Surrogate-model predictions

Q: What does ML-estimated DFT-HSE06 give for a nearest-neighbor As_O–Cl_O pair in sapphire (aluminum oxide)?
A: The pairing energy (> 0 is attractive) for As_O′ + Cl_O′ → (As_O–Cl_O)′′ is 0.62 eV.

Task: estimate the ML-estimated DFT-HSE06 result for C on O's site next to Ga on O's site in alpha-quartz GeO2 (P3121) (remark: shallow levels aren't counted).
Answer: transition level ε(2+/+) measured down from the CBM 3.22 eV

Q: What does ML-predicted DFT-r2SCAN give for diffusion of Ga-site W via Ga vacancies in zinc-blende gallium(III) phosphide (-2 charge state)?
A: The migration barrier is 2.4 eV.

Q: What does ML-DFT-HSE06 give for a nearest-neighbor As_O–Li_Hf pair in HfZrO4 (HZO) (Pc) (ordered alloy)?
A: The pairing energy (> 0 is attractive) for neutral pair from neutral constituents is 6.05 eV.

Task: estimate the ML-estimated DFT-HSE06 result for Ga on Si's site next to interstitial Cl in 4H-SiC (P63mc).
Answer: pairing energy (> 0 is attractive) for neutral pair from neutral constituents 3.75 eV

Task: estimate the ML-predicted DFT-HSE06 result for a nearest-neighbor Cu_Sc–Co_i pair in cubic scandia (Ia-3) (remark: shallow levels aren't counted).
Answer: transition level ε(+/0) measured from the VBM 2.54 eV

Q: What does surrogate DFT-HSE06 give for Fe on Hf's site next to Y on Hf's site in HfSiO4 (I41/amd) (remark: shallow levels aren't counted)?
A: The transition level ε(2−/3−) measured from the VBM is 4.65 eV.

Task: estimate the ML-DFT-HSE06 result for Be on Hf's site next to Ti on Hf's site in monoclinic HfO2 (P21/c).
Answer: pairing energy (> 0 is attractive) for Be_Hf× + Ti_Hf× → (Be_Hf–Ti_Hf)× 0.44 eV

Q: What does ML-predicted DFT-HSE06 give for a nearest-neighbor Be_La–O_i pair in hexagonal lanthana (P-3m1) (remark: shallow levels aren't counted)?
A: The transition level ε(−/3−) measured from the VBM is 2.22 eV.

Task: estimate the ML-estimated DFT-HSE06 result for Si on B's site next to Sn on B's site in cubic BAs (F-43m).
Answer: pairing energy (> 0 is attractive) for Si_B• + Sn_B• + e⁻ → (Si_B–Sn_B)• -0.4 eV

Task: estimate the ML-predicted DFT-HSE06 result for a nearest-neighbor O_S–Cu_i pair in molybdenite (molybdenum disulphide) (P63/mmc) (remark: shallow levels aren't counted).
Answer: transition level ε(+/0) measured from the VBM 1.15 eV

Q: What does ML-DFT-r2SCAN give for Y migration by the vacancy mechanism in TiO2 (P42/mnm) (rutile, on Ti's site, paired with a vacancy of Ti, charge -5)?
A: The migration barrier is 1.96 eV.

Q: What does ML-predicted DFT-HSE06 give for interstitial Pd (Pd_i) diffusion in rhombohedral yttrium oxyfluoride (+1 charge state)?
A: The migration barrier is 1.59 eV.

Q: What does ML-predicted DFT-HSE06 give for Si migration by the vacancy mechanism in AlAs (F-43m) (zinc-blende, on Al's site, paired with a vacancy of Al, charge -2)?
A: The migration barrier is 2.3 eV.

Task: estimate the surrogate DFT-HSE06 result for a nearest-neighbor Lu_Zn–V_Zn pair in wurtzite zinc(II) oxide (P63mc).
Answer: pairing energy (> 0 is attractive) for Lu_Zn• + V_Zn× → (Lu_Zn–V_Zn)• 0.48 eV

Task: estimate the ML-estimated DFT-r2SCAN result for diffusion of Pt-site Sr via Pt vacancies in fcc platinum.
Answer: migration barrier 2.02 eV

Q: What does ML-predicted DFT-HSE06 give for a nearest-neighbor Ag_W–H_i pair in 2H-tungsten disulphide (P63/mmc)?
A: The pairing energy (> 0 is attractive) for Ag_W′′ + H_i• → (Ag_W–H_i)′ is 1.63 eV.

Q: What does ML-DFT-HSE06 give for a nearest-neighbor Li_Ge–N_i pair in diamond-cubic germanium (Fd-3m) (remark: shallow levels aren't counted)?
A: The transition level ε(−/2−) measured from the VBM is 0.59 eV.

Q: What does ML-estimated DFT-HSE06 give for a nearest-neighbor Ga_Si–C_i pair in alpha-quartz silicon dioxide (P3221)?
A: The pairing energy (> 0 is attractive) for Ga_Si′ + C_i•• → (Ga_Si–C_i)• is 3.34 eV.

Task: estimate the ML-predicted DFT-HSE06 result for interstitial Cl (Cl_i) diffusion in diamond-cubic silicon (-1 charge state).
Answer: migration barrier 1.24 eV

Q: What does ML-DFT-HSE06 give for a nearest-neighbor S_N–Cr_i pair in hexagonal gallium(III) nitride (remark: shallow levels aren't counted)?
A: The transition level ε(3+/2+) measured from the VBM is 1.09 eV.

Task: estimate the ML-DFT-HSE06 result for a nearest-neighbor C_N–I_N pair in w-aluminum nitride.
Answer: pairing energy (> 0 is attractive) for neutral pair from neutral constituents 3.51 eV

Task: estimate the ML-DFT-HSE06 result for a nearest-neighbor In_Ga–C_i pair in zinc-blende gallium(III) arsenide (remark: shallow levels aren't counted).
Answer: transition level ε(0/−) measured from the VBM 1.1 eV

Task: estimate the ML-estimated DFT-r2SCAN result for Si migration by the vacancy mechanism in CaF2 (Fm-3m) (fluorite-type, on F's site, paired with a vacancy of F, charge +6).
Answer: migration barrier 2.84 eV